Surrogate-model predictions

At the ML-predicted HSE06 level, the Be_In substitutional defect in the first coordination shell of N at a site normally held by O in bixbyite In2O3 shows a fixed-charge binding energy (q = +3) of 2.91 eV. According to ML-HSE06, a complex of nitrogen in place of one oxygen atom and a hafnium vacancy in baddeleyite-type HfO2 has a pair binding energy at total charge -2 of 2.39 eV. According to estimated HSE06, the S_O-Be_i complex in α-Al2O3 has a stabilization energy of the pair in S_O(+2) + Be_i(+2) → S_O–Be_i(+4) of -0.97 eV. At the surrogate HSE06 level, the Br_N-Nb_Ga pair in wurtzite GaN shows a charge-conserving binding energy for Br_N(+2) + Nb_Ga(+1) → Br_N–Nb_Ga(+3) of -0.72 eV.